Q: What does ML-r2SCAN+rVV10 give for the CoHf2N2S2 homobilayer (remark: this method failed a lab check)?
A: The work of separation W_sep is 0.361 J/m^2.

Task: estimate the ML-r2SCAN+rVV10 result for the Mg3Si4O10(OH)2 homobilayer (remark: this method failed a lab check).
Answer: work of separation W_sep 0.247 J/m^2

Task: estimate the ML-r2SCAN+rVV10 result for bilayer NbRhSe4 (remark: this method failed a lab check).
Answer: work of separation W_sep 0.354 J/m^2

Q: What does ML-r2SCAN+rVV10 give for the PdSeO3 homobilayer (remark: this method failed a lab check)?
A: The work of separation W_sep is 0.408 J/m^2.

Task: estimate the ML-r2SCAN+rVV10 result for the ScOBr homobilayer (remark: this method failed a lab check).
Answer: work of separation W_sep 0.213 J/m^2

Task: estimate the ML-r2SCAN+rVV10 result for the Ti3Cl8 homobilayer (remark: this method failed a lab check).
Answer: work of separation W_sep 0.200 J/m^2

Task: estimate the ML-r2SCAN+rVV10 result for the InSe homobilayer (remark: this method failed a lab check).
Answer: work of separation W_sep 0.240 J/m^2

Q: What does ML-r2SCAN+rVV10 give for the LiOH homobilayer (remark: this method failed a lab check)?
A: The work of separation W_sep is 0.307 J/m^2.

Task: estimate the ML-r2SCAN+rVV10 result for the PaSe3 homobilayer (remark: this method failed a lab check).
Answer: work of separation W_sep 0.341 J/m^2

Q: What does ML-r2SCAN+rVV10 give for the HfNCl homobilayer (remark: this method failed a lab check)?
A: The work of separation W_sep is 0.251 J/m^2.

Q: What does ML-r2SCAN+rVV10 give for the Mg2Al2Te5 homobilayer (remark: this method failed a lab check)?
A: The work of separation W_sep is 0.227 J/m^2.

Task: estimate the ML-r2SCAN+rVV10 result for the SnTeS homobilayer (remark: this method failed a lab check).
Answer: work of separation W_sep 0.267 J/m^2

Q: What does ML-r2SCAN+rVV10 give for the Nb2AgSe4 homobilayer (remark: this method failed a lab check)?
A: The work of separation W_sep is 0.413 J/m^2.

Q: What does ML-r2SCAN+rVV10 give for the AlGaS3 homobilayer (remark: this method failed a lab check)?
A: The work of separation W_sep is 0.271 J/m^2.

Task: estimate the ML-r2SCAN+rVV10 result for the TiTe5 homobilayer (remark: this method failed a lab check).
Answer: work of separation W_sep 0.291 J/m^2

Task: estimate the ML-r2SCAN+rVV10 result for the HfSiTe homobilayer (remark: this method failed a lab check).
Answer: work of separation W_sep 0.442 J/m^2

Task: estimate the ML-r2SCAN+rVV10 result for the V2IrS2 homobilayer (remark: this method failed a lab check).
Answer: work of separation W_sep 0.444 J/m^2

Q: What does ML-r2SCAN+rVV10 give for the LiBiO2 homobilayer (remark: this method failed a lab check)?
A: The work of separation W_sep is 0.352 J/m^2.

Task: estimate the ML-r2SCAN+rVV10 result for bilayer CaPSe3 (remark: this method failed a lab check).
Answer: work of separation W_sep 0.215 J/m^2

Task: estimate the ML-r2SCAN+rVV10 result for the GaSiTe3 homobilayer (remark: this method failed a lab check).
Answer: work of separation W_sep 0.271 J/m^2

Task: estimate the ML-r2SCAN+rVV10 result for the Ta2AgSe4 homobilayer (remark: this method failed a lab check).
Answer: work of separation W_sep 0.400 J/m^2

Q: What does ML-r2SCAN+rVV10 give for the YOCl homobilayer (remark: this method failed a lab check)?
A: The work of separation W_sep is 0.266 J/m^2.

Q: What does ML-r2SCAN+rVV10 give for bilayer KPH2O2 (remark: this method failed a lab check)?
A: The work of separation W_sep is 0.172 J/m^2.

Task: estimate the ML-r2SCAN+rVV10 result for the ZnF2 homobilayer (remark: this method failed a lab check).
Answer: work of separation W_sep 0.387 J/m^2